Task: estimate the ML-r2SCAN+rVV10 result for dilute-limit Ga incorporation in Bi (bismuth) (R-3m, no. 166).
Answer: E_sol relative to the pure solute element 0.59 eV